Approximate values: calculated results with some random noise added.

For the O_{N}–Ge_{Al} pair in w-AlN, we find the approximate HSE06 hybrid DFT binding energy of the complex for (Ge_{Al}-O_{N})⁰ formed from Ge_{Al}⁻ + O_{N}⁺ (positive if bound) to be 1.8 eV.
The approximate HSE06 hybrid DFT trap level E_t − E_v (0/2-) for the P_{Si}–N_{O} pair in hafnon (HfSiO₄) is 6.26 eV.
With the approximate r2SCAN+rVV10 functional, the work per unit area to separate the interface into two free surfaces for monoclinic Ga₄GeO₈(001) on a cubic ScNiSb(110) substrate works out to about 2.33 J m⁻².
With exchange and correlation described by approximate r2SCAN (Ansatz, on a learned potential's structure, grain ang: 18, mesh ang: 48, relaxed ang: 10), the grain boundary segregation energy per defect for a Σ3(112) CSL boundary in W hosting oxygen in interstitial void no. 1 is -1.63 eV.
Approximate r2SCAN with HSE06 band edges puts the φ_Bn for a Cr₃Si contact on GaN(0001) (remark: this method failed its lab check) at about 1.2 eV.
